According to ML-r2SCAN, caesium aluminate (CsAlO₂) [Fd3̄m] has an electron polaron effective mass of 0.72 m_e.
According to ML-r2SCAN, LiLaO₂ [P2₁/c] has an electron polaron effective mass of 5.9 m_e.
According to ML-r2SCAN+rVV10 and r2SCAN, SrSb [P2] has an electron polaron effective mass of 0.307 m_e.
At the ML-r2SCAN+rVV10 and r2SCAN level, SiP₂Se₆ [R3] shows an electron polaron effective mass of 0.231 m_e.
At the ML-r2SCAN level, CaGe₂B₂O₈ [Pnma] shows an electron polaron effective mass of 0.84 m_e.
At the ML-r2SCAN level, Ca6GaN5 [P63/mcm] shows an electron polaron effective mass of 0.43 m_e.
According to ML-r2SCAN, Sr₄Ca₃Ni₂Mo₃O₁₈ [P1̄] has an electron polaron effective mass of 6.3 m_e.
According to ML-r2SCAN+rVV10 and r2SCAN, silver selenogallate (AgGaSe₂) [I4̄2d] has an electron polaron effective mass of 0.096 m_e.
At the ML-r2SCAN level, YAgTe5W6S25 [P-31m] shows an electron polaron effective mass of 1.24 m_e.
At the ML-r2SCAN level, CoRhSb₆ [C2/m] shows an electron polaron effective mass of 0.174 m_e.
At the ML-r2SCAN level, NaSc₃Ag₂Se₃S₃ [I4̄m2] shows an electron polaron effective mass of 1.13 m_e.
According to ML-r2SCAN, Cu₂SiSe₃ [Cc] has an electron polaron effective mass of 0.115 m_e.
According to ML-r2SCAN+rVV10 and r2SCAN, Sr(BF4)2 [P-3m1] has an electron polaron effective mass of 2.16 m_e.
According to ML-r2SCAN+rVV10 and r2SCAN, Na₃Cu₃Sb₂ [R3̄m] has an electron polaron effective mass of 0.235 m_e.
At the ML-r2SCAN level, CuHg2BTe4 [I-4] shows an electron polaron effective mass of 0.057 m_e.
According to ML-r2SCAN, Ca₂ZnSnO₅ [P1̄] has an electron polaron effective mass of 0.54 m_e.
At the ML-r2SCAN level, Ba3ZnTa2O9 [P-3m1] shows an electron polaron effective mass of 1.70 m_e.
According to ML-r2SCAN, PdHf₂O₆ [Pca2₁] has an electron polaron effective mass of 3.32 m_e.
At the ML-r2SCAN level, LiCdO₃ [Pnma] shows an electron polaron effective mass of 4.3 m_e.
At the ML-r2SCAN+rVV10 and r2SCAN level, BaGeAs₂ [P6̄2m] shows an electron polaron effective mass of 0.397 m_e.
At the ML-r2SCAN level, AgMg2SmS4 [I-42m] shows an electron polaron effective mass of 0.78 m_e.
At the ML-r2SCAN level, elemental boron (B) [Cmcm] shows an electron polaron effective mass of 0.42 m_e.
At the ML-r2SCAN level, Ca₅ZnN₄ [P1̄] shows an electron polaron effective mass of 0.43 m_e.
At the ML-r2SCAN level, Ge₃Sb₄S₁₂ [I4̄3d] shows an electron polaron effective mass of 1.62 m_e.